Crystal  Symmetry  Case  Method  Migration barrier [eV]
Bi$_2$Hg$_2$O$_7$  #74  interstitial mercury diffusion, ion charge: 2, path: the easiest  ML-r2SCAN on a learned potential's paths  0.46
Re$_2$Cr$_3$Sb$_{15}$  #12  vacancy-mediated antimony self-diffusion, path: the easiest  ML-r2SCAN+rVV10 on a learned potential's paths  0.91